Neural-network predictions for possibly hypothetical materials (not simulated directly).

Crystal, Space group, Functional, "Eg (r2SCAN, no SOC) [eV]"
PtBr2, C2/c, ML-r2SCAN meta-GGA, 1.34
(NH4)2NpO3F, Pna2_1, ML-r2SCAN meta-GGA, 1.80
AgGaGe2F8, P-1, ML-r2SCAN meta-GGA, 3.54
CdAl4As4O, R3m, ML-r2SCAN meta-GGA, 1.36
Na4TlFe3O8, R-3m, ML-r2SCAN meta-GGA, 1.45
C10H10Cl6F2O2Mo, P-1, ML-r2SCAN meta-GGA, 1.34
CaMgZn2F8, P-1, ML-r2SCAN meta-GGA, 5.41
CsRbAlSb, I-43m, ML-r2SCAN meta-GGA, 1.13
KBe2AsCl2, Cmcm, ML-r2SCAN meta-GGA, 2.92
LiMgGaP2, Fdd2, ML-r2SCAN meta-GGA, 1.74
Na2MnO2, Immm, ML-r2SCAN meta-GGA, 1.32
C3H4AgP3O4, C2/m, ML-r2SCAN meta-GGA, 3.61